Learned estimates of DFT results (not simulated directly)

* TiCu2Al/AlN(000-1) interface: ML-r²SCAN with HSE06 band edges (remark: this method failed a lab check) Schottky barrier Φ_n 2.32 eV
* WRh3/c-BN(001) interface: ML-r²SCAN with HSE06 band edges (remark: this method failed a lab check) Schottky barrier Φ_n 3.43 eV
* Ni2P/InP(110) interface: ML-r²SCAN with HSE06 band edges (remark: this method failed a lab check) Schottky barrier Φ_n 0.30 eV
* TaIr3/AlGaN2(000-1) interface: ML-r²SCAN with HSE06 band edges (remark: this method failed a lab check) Schottky barrier Φ_n 2.10 eV